Rough figures, taken from calculations and perturbed at random

approximate r2SCAN gives Ag migration by the interstitial mechanism in InGaZnO4 (P2/m) (ordered crystalline, charge +1) a migration energy (along [0 1 0]) of 0.86 eV.
approximate HSE06 predicts that interstitially diffusing Al in charge state +3 in ZnO (wurtzite) (remark: In r2SCAN a form with the displaced host atom further from the guest, or the host further rearranged, lies up to 0.3 eV below the lowest compact form) has a migration barrier (within the (0 0 1) plane) of 2.19 eV.